Machine-learning estimates, not calculations

## fluorite CaF2, single Be interstitial in the first coordination shell of one Cu atom in an interstitial position
surrogate HSE06 results
remark: shallow levels aren't counted
thermodynamic +4/+3 level above the valence band: 2.58 eV

## monoclinic HfO2, Nb_Hf substitution paired with a Be interstitial
ML-HSE06 results
remark: shallow levels aren't counted
transition level above valence band (+1/-1): 4.71 eV

## β-Ga2O3, substitutional Ca on the Ga sublattice paired with Mo at a Ga site
ML-estimated HSE06 results
remark: shallow levels aren't counted
position of the +2/+1 level above the VBM: 1.76 eV

## diamond, In replacing a C atom next to S substituting for C
surrogate HSE06 results
binding energy, neutral complex from neutral partners: 3.8 eV

## ZnTe, interstitially diffusing S with charge 0, zinc-blende
ML-predicted r2SCAN results
kinetic barrier to long-range diffusion: 0.56 eV

## InGaZnO4 [P2/m], first-neighbour pair formed by Sr substituting for In and Si on the O sublattice, an ordered alloy
ML-HSE06 results
binding energy associated with Si_O(0) + Sr_In(-1) → Si_O–Sr_In(-1): 0.06 eV

## 4H-SiC, Pt on C's site next to interstitial Be
estimated HSE06 results
pair binding energy (Pt_C(+1) + Be_i(+2) → Pt_C–Be_i(+3)): -0.11 eV

## w-AlN, nearest-neighbour configuration of a single Mg atom replacing Al and an interstitial N atom
ML-predicted HSE06 results
binding energy (attraction positive) for Mg_Al(0) + N_i(+2) → Mg_Al–N_i(+2): 1.78 eV